Cr2SiSe5 (P-1), Pd in an interstitial position | an ML model of the study of a defect (r2SCAN+rVV10, against HSE06's band edges) (remark: further charges may be stable) | defect formation energy at mid-gap under the most favorable growth conditions: 1.07 eV
zinc orthogermanate (I4_1/amd) | ML-PBEsol+U | static dielectric constant κ: 11.9
(100) Ca3O2S surface (C2/c) | ML-r2SCAN | IP: 4.49 eV
non-crystalline Si–P–O (15.7 at.% Si, 15.1 at.% P and 69.2 at.% O) | ML-r2SCAN (remark: a learned potential made the glass) | static k value: 4.38
(10-13) Be4ScHo surface (P6/mmm) | ML-r2SCAN | WF: 3.26 eV
non-crystalline Mg–Si–Al–O (32.4 at.% Mg, 7.2 at.% Si, 5.4 at.% Al and 55 at.% O) | ML-r2SCAN (remark: a learned potential made the glass) | ΔEf: -2.89 eV atom⁻¹
MgV2Mo2S8 (Imm2), neutral V vacancy, V-rich | ML-r2SCAN+rVV10 | energy of formation: 4.28 eV
TiSi2 deposited on GaN(10-10) | ML-r2SCAN with HSE06 band edges (remark: this method failed a lab check) | n-type Schottky barrier: 0.59 eV
Cu2Cr18Al7Tb2Sb3 (C2/m) | ML-r2SCAN | ΔHf: -0.14 eV atom⁻¹
MgAg2SiS4 (I-4), Ag vacancy | ML-HSE06 (remark: further charges may be stable) | E(-1/0) - E_VBM: 0.24 eV
Pnnm Bi2O2S(110) on R-3m NaHoS2(10-14) | ML-r2SCAN+rVV10 with HSE06 band edges (remark: 4f levels left out) | valence band offset of the film with respect to the substrate: 0.02 eV
TiVO3 (C2/m), (20-3) surface, from the bulk band edges | ML-r2SCAN+U | IP: 3.93 eV
Na2SnS3 (C2/c) | ML-HSE06 | predicted band gap: 2.51 eV
AuIn2(111) contact to 1L WSSe (Se side down) | ML-r2SCAN+rVV10 | work per unit area to rigidly separate the interface: 0.39 J/m²
(101) zirconium(IV) silicate surface (I4_1/a), from the bulk band edges | ML-HSE06 | IP: 7.68 eV
Pb2ZrTiO6(110) [perovskite (100)]/BP(100) stack | ML-r2SCAN+rVV10 with HSE06 band edges | valence band offset of the film with respect to the substrate: -2.12 eV
(221) Zr3SrO surface (Pm-3m) | ML-r2SCAN | WF: 3.04 eV
elemental gallium (Im-3m), dilute solid solution of sulfur | ML-r2SCAN | solution energy relative to the elemental solute: 0.54 eV
SrNd4Si3O13 (P63) | ML-r2SCAN, quasi-harmonic to first order | average linear CTE at room temperature (r2SCAN): 8.2 ×10⁻⁶ K⁻¹
Bi(0001) on NaTaO3(001) | ML-r2SCAN+rVV10 with HSE06 band edges | n-type Schottky barrier: 0.42 eV
(10-11) Ta3La2CaSi2Se11 surface (P6_3/mmc) | ML-r2SCAN | surface energy per unit area: 0.55 J/m²
Tc3Nb5O23 (R3) | ML-r2SCAN | bulk elastic modulus: 34.1 GPa
amorphous Al2O3/Ir3Zr interface, with 2 interfacial O atoms per nm² | ML-r2SCAN (remark: a learned potential made the glass; this method failed a lab check) | EWF: 4.65 eV
(100) CoMg6 surface (P-1) | an ML model of the study of adsorption in HSE06 (starting from r2SCAN's structures) | ΔE_ads(OH) at the HSE06 level: -1.72 eV